# Predictions of a model fitted to DFT for real and hypothetical materials

Q: What does ML-r2SCAN give for tetragonal Si2TiAuO (P4/mmm, tetragonal)?
A: The L* is 78.0.

Task: estimate the ML-r2SCAN result for Fe8ClSe3S4 (R-3m).
Answer: L* 72.1

Q: What does ML-r2SCAN give for YNi3Si (P4mm)?
A: The L* is 81.8.

Q: What does ML-r2SCAN give for monoclinic In2Hf5Ti5 (C2/m, monoclinic)?
A: The L* is 78.6.

Q: What does ML-r2SCAN+rVV10 give for tetragonal Sc3Sr6O2 (I4/mmm, tetragonal)?
A: The L* is 73.3.

Task: estimate the ML-r2SCAN result for monoclinic Al5Mg2 (C2/m, monoclinic).
Answer: L* 95.5

Q: What does ML-r2SCAN give for trigonal CaInSi2Ga2 (P-3m1, trigonal)?
A: The L* is 80.9.

Q: What does ML-r2SCAN give for tetragonal Ru2CaBa3 (P4/mmm, tetragonal)?
A: The L* is 76.2.

Task: estimate the ML-r2SCAN result for LaCo2Sn2Ir3Rh (R3m).
Answer: L* 79.2

Task: estimate the ML-r2SCAN result for AuZnGa4 (P4/mmm).
Answer: L* 89.8

Q: What does ML-r2SCAN give for ErAl13 (Fm-3c)?
A: The L* is 92.0.

Q: What does ML-r2SCAN give for monoclinic BiZr6P3S2 (C2/m, monoclinic)?
A: The L* is 74.0.

Q: What does ML-r2SCAN give for tetragonal BiAg2Ni2Ti3Sr4P4 (I4/mmm, tetragonal)?
A: The L* is 69.1.

Q: What does ML-r2SCAN give for Hf2Sc3Ta2Nb28Ru (R3m)?
A: The L* is 81.3.

Task: estimate the ML-r2SCAN result for RhCu2Si4 (P63/mcm).
Answer: L* 77.9

Task: estimate the ML-r2SCAN result for tetragonal Zn7MoBa2 (P-4m2, tetragonal).
Answer: L* 81.2